Estimated by a model fitted to DFT

crystal & functional & remark & interfacial work of separation [J/m²] \\
\hline
Fm-3m YSb(100) on Imma Zn2SnO4(001) [spinel (100)] & ML-estimated r2SCAN+rVV10 & this method failed a lab check: work of separation & 1.49 \\
δ-Ni$_{2}$Si(100) on a tetragonal W$_{5}$Si$_{3}$(110) substrate & ML-estimated r2SCAN+rVV10 & - & 4.7 \\
antiperovskite Ti$_{3}$InN(111) on a trigonal GaAsO$_{4}$(0001) substrate & ML-estimated r2SCAN+rVV10 & this method failed a lab check: work of separation & 3.56 \\
cubic SrN$_{2}$O$_{6}$(100) on a tetragonal LiOH(001) substrate & ML-estimated r2SCAN+rVV10 & - & 0.2 \\